Rough figures, taken from calculations and perturbed at random.

Applied to a Si–La defect pair (Si_Hf–La_Hf) in hafnon (HfSiO4), approximate hybrid DFT (HSE06) gives the Eb for neutral pair from neutral constituents (positive means attraction) as about 1.4 eV.
In this work, the Eb for neutral pair from neutral constituents (positive means attraction) for a C–C defect pair (C_N–C_B) in h-BN at the approximate hybrid DFT (HSE06) level is 3.78 eV.
The approximate hybrid DFT (HSE06) prediction for the Eb for neutral pair from neutral constituents (positive means attraction) of a Li–Li defect pair (Li_Be–Li_Be) in wurtzite BeO (P63mc) is 0.49 eV.
According to approximate hybrid DFT (HSE06), the Eb for neutral pair from neutral constituents (positive means attraction) for a vacancy–Y defect pair (V_O–Y_Ge) in alpha-quartz GeO2 (P3121) (remark: Y_Ge can rearrange into a lower defect) equals about 2.4 eV.
With approximate hybrid DFT (HSE06), the Eb for neutral pair from neutral constituents (positive means attraction) for a Sc–P defect pair (Sc_Si–P_Si) in 4H-SiC is 3.3 eV.
Note on a Mg–C defect pair (Mg_Si–C_Si) in α-quartz SiO2 (P3221) (remark: C_Si–Mg_Si can rearrange into a lower defect; the host may rearrange around Mg_Si(0)): Eb for neutral pair from neutral constituents (positive means attraction) with approximate hybrid DFT (HSE06) is about 1.6 eV.
